{"formula": "RhCr₃V₃Ti₉C₄", "sg": "Pmmm", "xc": "ML-DFT-r2SCAN", "ωp [eV]": 2.3}
{"formula": "Ta₆Ba₅Sb₄O₃₀", "sg": "P3", "xc": "ML-r2SCAN+U", "average electron effective mass [mₑ]": 1.0}